CrCoAs2 [P21/m] by ML-r²SCAN → second-order elastic constant C11 188 GPa
NiV3 [No. 223] by ML-r²SCAN → second-order elastic constant C11 410 GPa
Co2TeO3 [C2/c] by ML-r²SCAN+U → second-order elastic constant C11 97 GPa
C6GaNb12Si2 [No. 69] by ML-r²SCAN → second-order elastic constant C11 399 GPa
RbK2Mg2F7 [I4/mmm] by ML-r²SCAN → second-order elastic constant C11 106 GPa
InSn2Te [No. 122] by ML-r²SCAN+rVV10 → second-order elastic constant C11 45 GPa
Y3Mg4Al2 [C2/m] by ML-r²SCAN → second-order elastic constant C11 92 GPa
AgAu2V [No. 123] by ML-r²SCAN → second-order elastic constant C11 189 GPa
Hf2MgTi2 [No. 65] by ML-r²SCAN → second-order elastic constant C11 139 GPa
ordered Rb0.75K0.25GaO2 [No. 1] by ML-r²SCAN+rVV10 → second-order elastic constant C11 98 GPa
CuLi3Nb3P6 [No. 12] by ML-r²SCAN → second-order elastic constant C11 177 GPa
Co3Ni3V2 [No. 47] by ML-r²SCAN → second-order elastic constant C11 310 GPa
CrMg2MoO8 [No. 146] by ML-r²SCAN → second-order elastic constant C11 134 GPa
C8H10IN3O2 [No. 9] by ML-r²SCAN+rVV10 → second-order elastic constant C11 22 GPa
Fe7MgNi12Pt3Ti [No. 123] by ML-r²SCAN → second-order elastic constant C11 270 GPa
Cd6In2N [No. 225] by ML-r²SCAN → second-order elastic constant C11 74 GPa